Estimated by a model fitted to DFT

Within ML-r2SCAN+rVV10, trigonal Co$_{2}$AlSi$_{2}$(0001) deposited on cubic LaB$_{6}$(111) is found to have a work of separation of 1.93 J m-2.
orthorhombic PtGe(001) deposited on tetragonal MnPd(001) was studied in ML-r2SCAN+rVV10, where its work of separation equals 2.86 J m-2.
Within ML-r2SCAN+rVV10, cubic Pd$_{3}$Sn(111) deposited on hexagonal WN(10-10) is found to have a work of separation of 1.47 J m-2.
Within ML-r2SCAN+rVV10, the AgMg(110)/β-YF3-structured YF$_{3}$(010) interface (remark: this method failed a lab check: a work of adhesion's change between two substrates) is found to have a work of separation of 0.37 J m-2.
Within ML-r2SCAN+rVV10, P-3m1 Ge2As2Te5(0001) on P-3m1 HfSe2(0001) is found to have a work of separation of 0.24 J m-2.
tetragonal Ir$_{3}$Si(001) deposited on hexagonal ThIr$_{5}$(10-10) was studied in ML-r2SCAN+rVV10, where its work of separation equals 4.69 J m-2.
Within ML-r2SCAN+rVV10, trigonal MgO$_{2}$H$_{2}$(0001) deposited on trigonal CaZn$_{2}$P$_{2}$(0001) is found to have a work of separation of 0.38 J m-2.
orthorhombic MoO$_{3}$(100) deposited on monoclinic BiO$_{2}$(100) was studied in ML-r2SCAN+rVV10, where its work of separation equals 0.24 J m-2.
Within ML-r2SCAN+rVV10, hexagonal Zr(10-10) deposited on cubic Al(100) is found to have a work of separation of 3.4 J m-2.
Pm-3m PdCu3(110) on P63mc ZnO(11-20) was studied in ML-r2SCAN+rVV10 (remark: this method failed a lab check: work of separation), where its work of separation equals 1.65 J m-2.
Within ML-r2SCAN+rVV10, tetragonal MoSi$_{2}$(001) deposited on tetragonal CoSn$_{2}$(101) is found to have a work of separation of 1.98 J m-2.
Within ML-r2SCAN+rVV10, hexagonal TaS$_{2}$(0001) deposited on trigonal Co$_{2}$AlSi$_{2}$(0001) is found to have a work of separation of 0.99 J m-2.
Within ML-r2SCAN+rVV10, orthorhombic GeSe(001) deposited on orthorhombic CaTiO$_{3}$(001) is found to have a work of separation of 0.45 J m-2.
orthorhombic BaBr$_{2}$(001) deposited on rhombohedral NaBiO$_{3}$(0001) was studied in ML-r2SCAN+rVV10, where its work of separation equals 0.47 J m-2.
Within ML-r2SCAN+rVV10, cubic Cs(111) deposited on hexagonal CdSe(0001)A (remark: this method failed a lab check: work of separation) is found to have a work of separation of 0.94 J m-2.
SiO$_{2}$(001) (P4$_{1}$2$_{1}$2) deposited on cubic KCl(100) was studied in ML-r2SCAN+rVV10, where its work of separation equals 0.79 J m-2.
tetragonal V$_{3}$B$_{2}$(100) deposited on hexagonal NbB$_{2}$(10-11) was studied in ML-r2SCAN+rVV10, where its work of separation equals 4.31 J m-2.
P21/m Pt6Si5(001) on P63/mmc Dy(0001) was studied in ML-r2SCAN+rVV10, where its work of separation equals 4.16 J m-2.
Within ML-r2SCAN+rVV10, cubic NbRh$_{3}$(111) deposited on cubic Ir(100) is found to have a work of separation of 5.58 J m-2.
tetragonal MnAl(201) deposited on cubic Cs$_{2}$TeBr$_{6}$(111) was studied in ML-r2SCAN+rVV10 (remark: this method failed a lab check: work of separation), where its work of separation equals 0.88 J m-2.
tetragonal Ta$_{2}$Si(101) deposited on orthorhombic TiGe$_{2}$(111) was studied in ML-r2SCAN+rVV10, where its work of separation equals 3.85 J m-2.
Within ML-r2SCAN+rVV10, R-3m MoB2(01-12) on I-42d CuAlS2(101) (remark: this method failed a lab check: work of separation) is found to have a work of separation of 1.55 J m-2.
tetragonal Zr$_{5}$Te$_{4}$(110) deposited on cubic Pr$_{2}$O$_{3}$(110) was studied in ML-r2SCAN+rVV10 (remark: this method failed a lab check: work of separation), where its work of separation equals 1.11 J m-2.
cubic YZn(110) deposited on cubic AlAs(110) was studied in ML-r2SCAN+rVV10 (remark: this method failed a lab check: work of separation), where its work of separation equals 1.81 J m-2.
Within ML-r2SCAN+rVV10, cubic HoMg(100) deposited on tetragonal Zr$_{3}$Si(100) is found to have a work of separation of 2.72 J m-2.
tetragonal MoO$_{2}$(001) deposited on cubic PdGa(100) was studied in ML-r2SCAN+rVV10, where its work of separation equals 1.67 J m-2.
Within ML-r2SCAN+rVV10, orthorhombic K$_{2}$SO$_{4}$(100) deposited on orthorhombic SnWO$_{4}$(010) is found to have a work of separation of 0.49 J m-2.
hexagonal Zr$_{3}$Al$_{3}$C$_{5}$(0001) deposited on cubic Au(111) was studied in ML-r2SCAN+rVV10, where its work of separation equals 2.95 J m-2.
Within ML-r2SCAN+rVV10, orthorhombic PdSi(101) deposited on cubic Mo(100) is found to have a work of separation of 4.05 J m-2.
hexagonal Re(10-10) deposited on rhombohedral Ni$_{3}$C(01-12) was studied in ML-r2SCAN+rVV10, where its work of separation equals 5.33 J m-2.
Within ML-r2SCAN+rVV10, cubic ScNi$_{2}$(100) deposited on cubic Mo$_{3}$Ge(100) is found to have a work of separation of 4.84 J m-2.
Cmcm LaRh(010) on Pm-3m YB6(110) was studied in ML-r2SCAN+rVV10, where its work of separation equals 3.06 J m-2.